Predictions of a model fitted to DFT for known or invented materials (not simulated directly):

ML-r²SCAN+rVV10 predicts that amorphous tungsten niobium oxynitride (Nb/(W+Nb) = 0.25, N/(N+O) = 0.2) (remark: a learned potential made the glass) has a formation energy of -2.10 eV/atom.

ML-r²SCAN+rVV10 gives amorphous silicon niobium oxynitride (Nb/(Si+Nb) = 0.17, N/(N+O) = 0.73) (remark: a learned potential made the glass) a formation energy of -1.52 eV/atom.

ML-r²SCAN+rVV10 predicts that amorphous Al0.56B0.32Sc0.12O1.5 (remark: a learned potential made the glass) has a formation energy of -3.08 eV/atom.

ML-r²SCAN+rVV10 predicts that amorphous Sn0.45Al0.26Si0.16W0.13O2 (remark: a learned potential made the glass) has a formation energy of -2.31 eV/atom.

ML-DFT (r2SCAN) gives amorphous Fe57P33W10 (remark: a learned potential made the glass) a formation energy of -0.13 eV/atom.

ML-r²SCAN+rVV10 predicts that amorphous Ca0.54La0.46O1.23 (remark: a learned potential made the glass) has a formation energy of -3.29 eV/atom.

ML-r²SCAN+rVV10 gives amorphous Zr22Se42S23In13 (remark: a learned potential made the glass) a formation energy of -1.04 eV/atom.

ML-r²SCAN+rVV10 predicts that amorphous hafnium zirconium oxide (Zr/(Hf+Zr) = 0.16) (remark: a learned potential made the glass) has a formation energy of -3.73 eV/atom.